These calculated values have been blurred a little, so none is exact

monoclinic HfO2, Sr in place of one Hf atom paired with Sr on the Hf site by approximate HSE06 (remark: the host may rearrange around Sr_Hf–Sr_Hf(0); the host may rearrange around Sr_Hf(0)) -> neutral complex dissociation energy 1.51 eV
w-AlN, nearest-neighbor pair of a H_i interstitial and a C_N substitution by approximate HSE06 -> binding energy of the +1 complex 0.93 eV
diamond cubic Si (Fd-3m), complex of Ge on the Si site and substitutional Se on the Si sublattice by approximate HSE06 -> binding energy for Ge_Si(0) + Se_Si(0) → Ge_Si–Se_Si(0) 0.03 eV
Hf0.5Zr0.5O2 in hafnia's polar orthorhombic form, with Hf and Zr in alternate (001) planes, La_Hf-Mg_Hf complex by approximate HSE06 -> equilibrium binding energy at mid-gap -0.46 eV